About these data: all values are estimated by a machine-learned model of the named method and are neither calculated nor measured. Some random noise has been added.

Based on estimated HSE06 hybrid DFT, the association energy (positive = bound) for neutral defects for Ba on Si's site next to Y on Si's site in diamond cubic Si (Fd-3m) is estimated at about 2.2 eV.
Estimated r2SCAN meta-GGA | a single S interstitial at the plane of contact between amorphous Al0.8Y0.2O1.5 and Ge(001) (remark: an idealized interface; a learned potential made the glass) | best-site segregation energy (interface minus semiconductor interior) | -1.8 eV
For NiAl(110) deposited over 6.7e14 O atoms per square centimetre on ε-TaN-structured TaN(11-20) (remark: this method has passed no lab check, and failed one on pairs that react), the impurity-modified work of separation expected from estimated r²SCAN+rVV10 is 1.31 J/m².
Entry for Zn on the In site complexed with a Sc interstitial in zinc blende indium monophosphide (F-43m, no. 216): estimated HSE06 hybrid DFT binding energy (positive if they attract) (between neutral defects) = 1.99 eV.
For the complex formed when the O interstitial joins a monovacancy with three P substituted in its first shell in diamond-cubic Ge (Fd-3m) (remark: all defects neutral), we find the estimated HSE06 hybrid DFT stepwise interstitial binding energy to be 1.3 eV.
Evaluating the work of adhesion (energy per area to part the interface into relaxed surfaces, leaving the impurity where the energy is lower) for an interface holding N at 0.62 monolayer coverage between Ir(111) and Ta2O5(111) (remark: not checked against measurements) with estimated r2SCAN meta-GGA gives 0.4 J/m².
For As on B's site next to Se on N's site in h-BN (P63/mmc), the complex binding energy (energy cost of separating the pair) for neutral defects expected from estimated HSE06 hybrid DFT is about 2.2 eV.
